Approximate values: calculated results with some random noise added.

The approximate HSE06 result for the shift in band alignment of Si0.5Ge0.5 with respect to silicon of substitutional C on Ge or Si sites at the Si0.5Ge0.5/Si(001) interface (1.69×10¹⁴ atoms/cm²) (remark: the alloy is an ordered stand-in) is about -0.03 eV.
For Ta migration by the vacancy mechanism in Ti (P63/mmc, hcp, on Ti's site, paired with a vacancy of Ti), approximate r2SCAN gives the diffusion activation energy as 2.54 eV.
The predicted ε(−1/−3) − Ev for a defect pair of aluminum replacing zirconium and calcium replacing zirconium in monoclinic zirconium(IV) oxide (remark: the host may rearrange around Al_Zr–Ca_Zr(-1)), using approximate r2SCAN, is 1.13 eV.
Method: approximate r2SCAN; property: bulk-to-interface segregation energy ΔE_seg (In0.5Ga0.5As bulk reference); structure: magnesium incorporated on aluminum, gallium or indium sites at the interface between In0.5Al0.5As and the In0.5Ga0.5As(001) substrate (1.44×10¹⁴ atoms/cm²); value: about 0.0 eV.
As for a substitutional Sb impurity (As or P site) at the In0.5Ga0.5As/InP(001) interface (0.72×10¹⁴ atoms/cm²), the change in the band offsets of In0.5Ga0.5As relative to InP with approximate r2SCAN comes out at about 0.0 eV.
Question: For barium replacing hafnium in monoclinic hafnium(IV) oxide (P21/c) (remark: the host may rearrange around Ba_Hf(0)), what is the metastable ε(0/−1) − Ev in approximate PBE0? Answer: about 1.42 eV.
Approximate r2SCAN bulk-to-interface segregation energy ΔE_seg (Al0.25Ga0.75As bulk reference) for F_i at the Al0.25Ga0.75As/GaAs(001) heterointerface (1.56×10¹⁴ atoms/cm²): about -0.02 eV.
Question: For PtSTe on HfSSe (remark: this method failed a lab check: barrier for holes), what is the VBO (bottom layer − the top layer) in approximate r2SCAN+rVV10 with HSE06 band edges? Answer: about -0.76 eV.
With the approximate r2SCAN+rVV10 with HSE06 band edges functional, the VBO (film − the substrate) for cubic lead sulfide (100)/zinc-blende aluminum antimonide (110) works out to -0.3 eV.
Checked the approximate HSE06 Eb (energy cost of separating the pair) for F_O^{0} + Si_Y^{-1} ⇌ (F_O–Si_Y)^{-1} for F on O's site next to Si on Y's site in cubic Y2O3 (Ia-3) and got 1.35 eV.
The bulk-to-interface segregation energy ΔE_seg (GaAs bulk reference) that approximate r2SCAN assigns to a substitutional B impurity (Ga or In site) at the In0.25Ga0.75As/GaAs(001) interface (0.78×10¹⁴ atoms/cm²) is about -0.05 eV.
[approximate dielectric-dependent hybrid + SOC] The VBO (first layer − the second layer) for the interface of potassium niobate with KxNa1−xTaO3 (x = 0.5), coherently strained to (001)-oriented BaHf0.25Ti0.75O3 is about 0.18 eV.
